ML-DFT (r2SCAN) predicts that the largely disordered Zr3Tc–a-ZrO2 interface (remark: a learned potential made the glass; this method failed a lab check) has an effective work function of 3.62 eV.
ML-DFT (r2SCAN) gives the Pt3La–a-SiO2 interface (remark: a learned potential made the glass; this method failed a lab check) an effective work function of 3.74 eV.
ML-DFT (r2SCAN) gives crystalline W3ZrN4 on amorphous HfO2 (remark: a learned potential made the glass; this method failed a lab check) an effective work function of 4.43 eV.
ML-DFT (r2SCAN) gives RuTi on amorphous SiO2 (remark: a learned potential made the glass; this method failed a lab check) an effective work function of 3.91 eV.
ML-DFT (r2SCAN) gives Y3Mo on amorphous Al2O3 (remark: a learned potential made the glass; this method failed a lab check) an effective work function of 3.38 eV.
ML-DFT (r2SCAN) gives the crystalline WMo–a-ZrO2 interface, with 7 interfacial O atoms per nm² (remark: a learned potential made the glass; this method failed a lab check) an effective work function of 4.27 eV.
ML-DFT (r2SCAN) predicts that Nb3Ni on amorphous Al2O3 (remark: a learned potential made the glass; this method failed a lab check) has an effective work function of 3.93 eV.
ML-DFT (r2SCAN) gives the CaLa–a-SiO2 interface (remark: a learned potential made the glass; this method failed a lab check) an effective work function of 3.02 eV.
ML-DFT (r2SCAN) predicts that the crystalline Hf3NbC4–a-Al2O3 interface, with 7 interfacial O atoms per nm² (remark: a learned potential made the glass; this method failed a lab check) has an effective work function of 4.09 eV.
ML-DFT (r2SCAN) gives the crystalline WYC2–a-HfO2 interface, with 2 interfacial O atoms per nm² (remark: a learned potential made the glass; this method failed a lab check) an effective work function of 4.07 eV.
ML-DFT (r2SCAN) gives the largely disordered ScTa–a-ZrO2 interface (remark: a learned potential made the glass; this method failed a lab check) an effective work function of 3.55 eV.
ML-DFT (r2SCAN) predicts that crystalline MoNbC2 on amorphous ZrO2 with 7 O/nm² between them (remark: a learned potential made the glass; this method failed a lab check) has an effective work function of 4.32 eV.
ML-DFT (r2SCAN) gives the crystalline Ta3MoN4–a-HfO2 interface (remark: a learned potential made the glass; this method failed a lab check) an effective work function of 4.76 eV.
ML-DFT (r2SCAN) gives the largely disordered ScSr–a-HfO2 interface (remark: a learned potential made the glass; this method failed a lab check) an effective work function of 3.28 eV.
ML-DFT (r2SCAN) predicts that the Ta3Tl–a-HfO2 interface (remark: a learned potential made the glass; this method failed a lab check) has an effective work function of 3.86 eV.
ML-DFT (r2SCAN) predicts that the Co–a-SiO2 interface (remark: a learned potential made the glass; this method failed a lab check) has an effective work function of 4.24 eV.